Estimated by a model fitted to DFT

| compound | functional | remark | result |
|---|---|---|---|
| P63/mmc Hf(0001) on Pm-3m NbIr3(110) | surrogate r²SCAN+rVV10 | - | interface separation energy 6.47 J m-2 |
| tetragonal CoSn₂(100)/tetragonal Cu₂ZnGeSe₄(101) | surrogate r²SCAN+rVV10 | this method failed a lab check: work of separation | interface separation energy 1.05 J m-2 |
| α-Ti₂Se(010)/α-Ta(100) | surrogate r²SCAN+rVV10 | - | interface separation energy 3.66 J m-2 |
| orthorhombic ThS₂(100)/zinc-blende ZnTe(100) | surrogate r²SCAN+rVV10 | - | interface separation energy 0.55 J m-2 |
| CuAu(101) on Co-ended CoSi(111) (FeSi structure) | surrogate r²SCAN+rVV10 | this method has passed no lab check, and failed one on pairs that react | work of interfacial separation per unit area 2.55 J m-2 |
| hexagonal Ho(0001)/cubic BP(110) | surrogate r²SCAN+rVV10 | this method failed a lab check: work of separation | interface separation energy 3.11 J m-2 |
| hexagonal WC(11-20)/SiO₂(001) [I-42d] | surrogate r²SCAN+rVV10 | this method failed a lab check: work of separation | interface separation energy 2.4 J m-2 |
| cubic HfW₂(111)/C15 PrMg₂(111) | surrogate r²SCAN+rVV10 | - | interface separation energy 3.44 J m-2 |
| C2/c Ta6S(10-1) on Pnma GdAlO3(100) | surrogate r²SCAN+rVV10 | this method failed a lab check: work of separation | interface separation energy 2.31 J m-2 |
| paraelectric BaAl₂O₄(10-10)/trigonal SrSb₂O₆(11-20) | surrogate r²SCAN+rVV10 | - | interface separation energy 2.08 J m-2 |
| bcc Na(110)/A15 Nb₃Au(110) | surrogate r²SCAN+rVV10 | - | interface separation energy 1.39 J m-2 |
| Cd(0001)/scheelite-structured CaWO₄(001) interface | surrogate r²SCAN+rVV10 | this method failed a lab check: a work of adhesion's change between two substrates | work of interfacial separation per unit area 0.36 J m-2 |